Machine-learning estimates, not calculations

estimated HSE06 gives substitutional Hf on the Y site paired with substitutional Ti on the Y site in cubic Y₂O₃ (remark: shallow levels aren't counted) an E(+2/+1) - E_VBM of 3.57 eV.

ML-estimated HSE06 gives interstitial C diffusion in trigonal La₂O₃ [P-3m1] (hexagonal, q = +2) a migration barrier of 1.51 eV.

estimated HSE06 gives substitutional In on the Hf site paired with interstitial Fe in m-HfO₂ (remark: shallow levels aren't counted) an E(+2/+1) - E_VBM of 2.16 eV.

estimated HSE06 predicts that Al on the O site paired with the Al self-interstitial in α-Al₂O₃ has a binding energy (energy cost of separating the pair) for (Al_O-Alᵢ)× formed from Al_O′ + Alᵢ• of 2.71 eV.

surrogate HSE06 predicts that Fe on Al's site next to Zn on Al's site in wurtzite AlN [P63mc] (remark: shallow levels aren't counted) has an E(0/-1) - E_VBM of 1.15 eV.

ML-predicted HSE06 gives interstitial Co paired with interstitial Mn in C-type Sc₂O₃ a binding energy (energy cost of separating the pair) for (Coᵢ-Mnᵢ)′′ formed from Coᵢ′ + Mnᵢ′ of 0.36 eV.

estimated HSE06 predicts that substitutional Hf on the Cd site paired with interstitial F in CdTe has a binding energy (energy cost of separating the pair) for neutral pair from neutral constituents of 2.08 eV.

surrogate HSE06 predicts that interstitial Sc diffusion in hexagonal MoS₂ [P6₃/mmc] (bulk 2H, q = +3) has a migration barrier of 1.29 eV.